Properties predicted by machine learning for known or invented materials (not first-principles results)

1. Ta2AsPO10 (space group Pna2_1, #33), at 300 K: ML-r²SCAN lattice thermal conductivity κ_pure of isotopically pure material 2.1 W/(m K)
2. Fe6PdMn (space group P4/mmm, #123): ML-r²SCAN ω_p 5.0 eV